Surrogate-model predictions

Q: What does estimated DFT-HSE06 give for the lanthanum–niobium complex (La_Hf–Nb_Hf) in polar orthorhombic HfO2 (space group #29)?
A: The pair binding energy (Fermi level at the host's own trapped hole's level, isolated defects minus complex) is 0 eV.